{"formula": "a-Si0.56Mg0.33Y0.11O1.62", "xc": "ML-r2SCAN with HSE06's shift", "remark": "a learned potential made the glass; this method failed a lab check", "estimated optical band gap (Tauc) [eV]": 6.33}
{"formula": "trigonal MgGa2C2", "sg": "P3", "xc": "ML-r²SCAN", "estimated bandgap [eV]": 0.87}
{"formula": "Cr2Hf3Ni(AsO4)6", "sg": "P1", "xc": "ML-r2SCAN+U", "estimated bandgap [eV]": 1.34}
{"formula": "V(110) coating on GeO2(110) (rutile type)", "xc": "ML-r2SCAN+rVV10 with HSE06 band edges", "electron barrier height [eV]": 0.45}
{"formula": "monoclinic Bi6MgO8(SeO4)2", "sg": "C2", "xc": "ML-HSE06", "high-frequency dielectric constant": 4.32}
{"formula": "monoclinic Ca6Bi2AsP", "sg": "P21/c", "case": "point defect Nb(Ca), growth conditions giving the lowest defect formation energy", "xc": "ML-r2SCAN+rVV10 with HSE06 band edges", "remark": "further charges may be stable", "E_form (E_F at midgap) [eV]": 2.35}
{"formula": "orthorhombic MoO3 (molybdic anhydride)", "sg": "Pbcn", "case": "(010) surface plane, from the bulk band edges", "xc": "ML-HSE06", "ionization potential [eV]": 9.27}
{"formula": "Bi(0001) coating on B-type pentoxide-structured Ta2O5(100)", "xc": "ML-r2SCAN+rVV10 with HSE06 band edges", "electron barrier height [eV]": 0.51}
{"formula": "tetragonal Ag2TaSe4", "sg": "P-42m", "xc": "ML-r2SCAN+rVV10", "shear modulus [GPa]": 7.3}
{"formula": "Ba0.5Sr0.5TiO3/LaAlO3 on PbHf0.75Ti0.25O3(001)", "xc": "an ML model of a dielectric-dependent hybrid+SOC", "remark": "this method failed a lab check", "conduction band offset of the second layer with respect to the first layer [eV]": 1.70}
{"formula": "hexagonal Sr3PdAu2Al3", "sg": "P-62m", "xc": "ML-r²SCAN", "estimated bandgap [eV]": 0.00}
{"formula": "tetragonal Na7O2Br3", "sg": "I4/mmm", "case": "(101) surface plane, from the bulk band edges", "xc": "ML-r²SCAN", "ionization potential [eV]": 3.90}